Estimates, from a fitted model

Columns: ML-estimated tensile modulus [GPa]; ML-estimated melting temperature [kelvin]; ML-estimated Debye θ [K]; ML-estimated formation enthalpy [eV/atom]; ML-estimated highest phonon frequency [cm⁻¹]
Ag2O5Si2: 66 1100 328 -2.12 1118
Hf0.4Ni0.6Ge2: 166 1100 348 -0.36 260
Ti0.15V0.85C: 472 2800 934 -0.60 740
Pr2Y2Ho2Si6O21 [C2/m]: 159 2000 485 -3.56 1045
Ta0.74Ti0.26C: 522 3800 650 -0.84 673
Sc2TaNbCr2S11: 86 1500 327 -1.36 426
Ni3OY [#221]: 167 1600 351 -1.12 425
Al6P: 104 970 465 -0.14 414
Pt0.97Rh0.03: 166 1900 236 0.04 196
C7S3Ti6V4 [#225]: 338 2500 727 -1.03 679
GeLaLi: 81 1400 293 -0.73 313
Ti0.54Ta0.22W0.0024V0.2376C: 485 3000 758 -0.82 742
CNb0.56Ti0.44: 512 3300 836 -0.87 676
B4MoRu2: 418 2100 661 -0.37 747
MgS8Sc2Ti2: 87 1400 381 -1.74 405
Ge2Nd2O7: 148 1700 435 -2.90 843
LuNi: 94 1500 231 -0.44 175
Ti0.2Zr0.8C0.97: 406 3500 727 -1.04 600
Lu0.8Yb2.2TaO7: 220 2500 409 -3.64 807
Zr0.98Ti0.02O0.98 [Fm-3m]: 251 2600 470 -2.92 518
Hf0.9Ti0.1C0.967: 442 3800 572 -1.07 609
Cd1.21Au0.79 [#51]: 67 840 172 -0.19 149
Ta0.33Fe0.36Mn0.09Al0.22: 244 1800 376 -0.28 411
Ti6V4In3C7: 280 2200 574 -0.70 680
ZrHf4CBr4: 83 1700 219 -1.29 497
Nb7.2Co5.8: 236 1600 390 -0.15 325
As2Pt2Tb: 109 1700 220 -0.92 258
Fe2MoC4 [Immm]: 373 1900 713 0.03 918
Y0.95I0.05S3: 63 1400 284 -1.58 497
Co2GaHo2: 107 1300 272 -0.45 259
Fe0.82Ta0.18: 247 1800 387 -0.09 335
AsCoTi: 242 1800 482 -0.81 328